Estimated by a model fitted to DFT

We ran surrogate r2SCAN+rVV10 on orthorhombic AlGaN2(100) [wurtzite (11-20)]/orthorhombic MgSiN2(010) and found that its interface separation energy is 4.93 J/m².
When cubic LaP(100)/monoclinic BaBiO3(111) is calculated with surrogate r2SCAN+rVV10, the interface separation energy is 1.61 J/m².
When tetragonal BaSrTi2O6(110) [perovskite (100)]/cubic RbF(100) is calculated with surrogate r2SCAN+rVV10, the interface separation energy is 1.7 J/m².
We ran surrogate r2SCAN+rVV10 on Na(110) on B-ended AlB2(0001) (aluminium diboride structure) (remark: this method has passed no lab check, and failed one on pairs that react) and found that its work of interfacial separation per unit area is 2.02 J/m².